Machine-learning estimates, not calculations

At the ML-predicted r²SCAN+rVV10 level, tetragonal Nb<sub>4</sub>O<sub>5</sub>(100) on cubic ZrRu(100) shows a work of separation (WoS) of 4.37 J/m².
At the ML-predicted r²SCAN+rVV10 level, Cmc21 MoP2(010) on P63/mmc BN(0001) (remark: this method failed a lab check: work of separation) shows a work of separation (WoS) of 0.34 J/m².
According to ML-predicted r²SCAN+rVV10, I41/amd Sn(110) on Fm-3m ThGe(100) has a work of separation (WoS) of 1.52 J/m².
At the ML-predicted r²SCAN+rVV10 level, Pnma Pt2Ge3(201) on Fm-3m Cs2PtCl6(110) (remark: this method failed a lab check: work of separation) shows a work of separation (WoS) of 0.44 J/m².
At the ML-predicted r²SCAN+rVV10 level, TaN(10-10) (P-62m) on tetragonal Pt<sub>2</sub>Si(100) shows a work of separation (WoS) of 3.32 J/m².
At the ML-predicted r²SCAN+rVV10 level, cubic LaPt<sub>2</sub>(110) on cubic VFeSb(110) (remark: this method failed a lab check: work of separation) shows a work of separation (WoS) of 2.81 J/m².
At the ML-predicted r²SCAN+rVV10 level, a film of Ir(001) on B-terminated aluminium diboride-type TaB<sub>2</sub>(0001) (remark: this method has passed no lab check, and failed one on pairs that react) shows an interfacial cleavage energy of 4.86 J/m².
At the ML-predicted r²SCAN+rVV10 level, Pmmn TaNi3(010) on Pm-3m ZrRu(110) shows a work of separation (WoS) of 4.71 J/m².
According to ML-predicted r²SCAN+rVV10, a film of Al(001) on rutile-type MgF<sub>2</sub>(110) (remark: this method failed a lab check: a work of adhesion's change between two substrates) has an interfacial cleavage energy of 0.41 J/m².
According to ML-predicted r²SCAN+rVV10, Fm-3m LaSe(100) on P6/mmm AlB2(10-12) has a work of separation (WoS) of 1.99 J/m².
At the ML-predicted r²SCAN+rVV10 level, cubic Pt(100) on cubic InSb(110) (remark: this method failed a lab check: work of separation) shows a work of separation (WoS) of 3.12 J/m².
According to ML-predicted r²SCAN+rVV10, cubic Cu(110) on monoclinic HfTe<sub>3</sub>(001) has a work of separation (WoS) of 1.36 J/m².
At the ML-predicted r²SCAN+rVV10 level, tetragonal Ti<sub>2</sub>N(210) on hexagonal Zr(10-11) shows a work of separation (WoS) of 3.73 J/m².
According to ML-predicted r²SCAN+rVV10, P6/mmm TaB2(0001) on P63/mmc Mg(0001) has a work of separation (WoS) of 3.42 J/m².
At the ML-predicted r²SCAN+rVV10 level, cubic LaMg<sub>3</sub>(110) on orthorhombic K<sub>2</sub>Se<sub>3</sub>(010) (remark: this method failed a lab check: work of separation) shows a work of separation (WoS) of 2.4 J/m².
At the ML-predicted r²SCAN+rVV10 level, a film of Ti(0001) on SiO<sub>2</sub>(0001) (quartz type) (remark: this method failed a lab check: a work of adhesion's change between two substrates) shows an interfacial cleavage energy of 0.44 J/m².
According to ML-predicted r²SCAN+rVV10, Fm-3m Ag(111) on P-421m BaTe3(001) (remark: this method failed a lab check: work of separation) has a work of separation (WoS) of 0.98 J/m².
According to ML-predicted r²SCAN+rVV10, TaN(11-20) (P-6m2) on monoclinic InTaO<sub>4</sub>(010) (remark: this method failed a lab check: work of separation) has a work of separation (WoS) of 2.85 J/m².
According to ML-predicted r²SCAN+rVV10, hexagonal TiSe(10-10) on tetragonal RuO<sub>2</sub>(100) has a work of separation (WoS) of 3 J/m².
At the ML-predicted r²SCAN+rVV10 level, orthorhombic RuB<sub>2</sub>(001) on cubic LiTl(111) shows a work of separation (WoS) of 2.37 J/m².
According to ML-predicted r²SCAN+rVV10, trigonal SrZn<sub>2</sub>P<sub>2</sub>(10-11) on tetragonal BiOCl(001) has a work of separation (WoS) of 0.48 J/m².
At the ML-predicted r²SCAN+rVV10 level, cubic V<sub>3</sub>Sb(100) on orthorhombic ZrGe<sub>2</sub>(010) shows a work of separation (WoS) of 3.32 J/m².
At the ML-predicted r²SCAN+rVV10 level, tetragonal Ta<sub>2</sub>Si(101) on W(100) (Pm-3n) shows a work of separation (WoS) of 5.89 J/m².
At the ML-predicted r²SCAN+rVV10 level, cubic ThRh<sub>3</sub>(111) on hexagonal BN(0001) (remark: this method failed a lab check: work of separation) shows a work of separation (WoS) of 0.58 J/m².